Surrogate-model predictions

According to surrogate DFT-HSE06, Y on Al's site next to interstitial vanadium (V, which isn't a vacancy) in α-Al2O3 (R-3c) has a binding energy (positive if they attract) (Fermi level at mid-gap) of 0.24 eV.
At the ML-HSE06 level, a complex of K on the Si site and vanadium at an interstitial site in quartz (SiO2) (P3_221) (remark: shallow levels aren't counted) shows an ε(-1/-2) − Ev of 4.25 eV.
According to estimated HSE06, a complex of selenium at a silicon site and an extra, interstitial copper atom in silicon (remark: shallow levels aren't counted) has a +2/+1 thermodynamic level (from VBM) of 0.11 eV.
At the ML-estimated HSE06 level, the La_Hf-Cr_i complex in monoclinic HfO2 shows a defect-pair binding energy for La_Hf(-1) + Cr_i(+4) → La_Hf–Cr_i(+3) of 1.23 eV.
According to ML-estimated HSE06, the Ni interstitial adjacent to Hf substituting for Be in wurtzite BeO has a fixed-charge binding energy for Hf_Be(0) + Ni_i(-2) → Hf_Be–Ni_i(-2) of 2.4 eV.
At the ML-predicted HSE06 level, the Cl_i defect paired with La at a site normally held by Ga at nearest-neighbour distance in β-Ga2O3 (remark: shallow levels aren't counted) shows a +1/0 ionization level above the VBM of 2.72 eV.
According to ML-HSE06, W substituting for Al next to one Sc atom in place of a host Al atom in wurtzite AlN has a Fermi-level-dependent binding energy at the conduction band's bottom of 0.47 eV.
At the ML-estimated r2SCAN level, the +2 state of interstitial Nb atoms in SiC (3C) shows a hopping barrier for long-range diffusion of 2.15 eV.
According to surrogate HSE06, substitutional Nb on the La sublattice beside Ge substituting for Al in rhombohedral LaAlO3 has an association energy for Ge_Al(0) + Nb_La(-1) + e⁻ → Ge_Al–Nb_La(-2) of 0.4 eV.
At the ML-HSE06 level, the interstitial Ca atom [+2] in MoS2 (bulk 2H) shows a rate-limiting migration barrier of 1.31 eV.
At the surrogate HSE06 level, N on Ge's site next to Te on Ge's site in diamond-cubic Ge shows a reaction energy gain for N_Ge(-1) + Te_Ge(+2) → N_Ge–Te_Ge(+1) of 1.77 eV.
According to ML-estimated HSE06, a complex of a cobalt atom at an interstitial site and an extra, interstitial fluorine atom in rutile GeO2 (remark: shallow levels aren't counted) has a thermodynamic charge transition level (+1/0) from the valence band of 2.8 eV.